formula & space group & case & method & remark & result \\
\hline
Cr17O21N3 & Cm & (110) surface & ML-r2SCAN+rVV10 & - & surface energy 2.03 J/m² \\
Ge6Te2Se3S & I4mm & - & ML-r2SCAN and PBEsol+U & - & static permittivity 144 \\
amorphous H44B24Fe17C15 at 2.376 g/cm³ & - & - & ML-r2SCAN & a learned potential made the glass & static dielectric constant 11.9 \\
EuAg$_{2}$Si$_{2}$ (europium silver silicide) & I4/mmm & - & ML-r2SCAN & - & estimated band gap 0.00 eV \\
K3VF6 & P21/c & (11-3) surface, from the bulk band edges & ML-HSE06 & - & ionization potential 5.76 eV \\
Ga$_{2}$Mg$_{2}$Se$_{3}$S$_{2}$ & P$\bar{3}$m1 & - & ML-r2SCAN and r2SCAN+rVV10 & - & electronic permittivity 5.83 \\
B2TeAs & P-4m2 & temperature: 300 & ML-r2SCAN+rVV10 & - & mean lattice thermal conductivity with one isotope of each element at 300 K by the Boltzmann equation in r2SCAN 149 W/(m K) \\
NaNdAl$_{4}$S$_{8}$ (sodium neodymium aluminum sulfide) & Fddd & - & ML-r2SCAN & - & hole mass 1.73 m_e \\
CoAl$_{2}$H$_{9}$ (cobalt aluminum hydride) & C2/m & - & ML-r2SCAN+U & - & hole mass 2.12 m_e \\
Hf$_{6}$PtAlSb (hafnium platinum aluminum antimonide) & P$\bar{6}$ & - & ML-r2SCAN & - & estimated band gap 0.00 eV \\
β-Al$_{1.25}$In$_{0.5}$Ga$_{0.25}$O$_{3}$/β-(Al$_{0.75}$Ga$_{0.25}$)$_{2}$O$_{3}$ heterostructure, (001) orientation, at the in-plane lattice constant of β-Al$_{1.25}$Ga$_{0.75}$O$_{3}$ & - & - & an ML model of a dielectric-dependent hybrid + SOC & this method failed a lab check & electron barrier from the first layer into the second 1.05 eV \\
AlSi$_{4}$As & Pmn2$_{1}$ & - & ML-r2SCANh & - & static permittivity 11.0 \\
amorphous Se$_{37}$Ga$_{16}$Ge$_{47}$ & - & - & ML-r2SCAN+D3 & a learned potential made the glass & formation energy -0.19 eV/atom \\
amorphous 71.1SnO$_{2}$-20.5Al$_{2}$O$_{3}$-8.4GeO$_{2}$ (mol%) & - & - & ML-r2SCAN+rVV10 & a learned potential made the glass & density 5.58 g/cm³ \\
ZnCdSe (Zn fraction 0.4375)/In$_{0.4375}$Al$_{0.1875}$Ga$_{0.375}$As heterostructure, (001) orientation, at the in-plane lattice constant of InP & - & - & ML-HSE06 + SOC & this method failed a lab check & hole barrier from the first layer into the second -0.76 eV \\
Si$_{5}$O$_{8}$ & P1 & - & ML-r2SCAN+U & - & shear modulus 35.1 GPa \\
CdSe & P42/mnm & (100) surface & ML-r2SCAN & - & ionization potential 6.09 eV \\
Y-Mo-Pt-Rh compound Y$_{12}$MoPt$_{28}$Rh$_{15}$ & P4/mmm & - & ML-r2SCAN & - & estimated band gap 0.00 eV \\
Y-Sc-Cu compound YSc$_{7}$Cu$_{8}$ & I4/mmm & - & ML-r2SCAN & - & resistivity at 300 K 26.6 μΩ cm \\
Dy5SiS5 & Cm & (001) surface & ML-r2SCAN & - & surface energy 0.77 J/m² \\
amorphous C95H5 at 3.036 g/cm³ & - & - & ML-r2SCAN+rVV10 & a learned potential made the glass & formation energy 0.57 eV/atom \\
VSi$_{2}$ (vanadium silicide) & F222 & (102) facet & ML-r2SCAN & - & surface energy 2.16 J/m² \\
CaAl2O4 & P21/m & N on O's site & ML-HSE06 & further charges may be stable & transition level above valence band (0/-1) 2.33 eV \\
P4/nmm Ba2OTe(001) on Fd-3m Ge(100) & - & - & ML-r2SCAN+rVV10 with HSE06 band edges & - & valence offset (film less substrate) -1.69 eV \\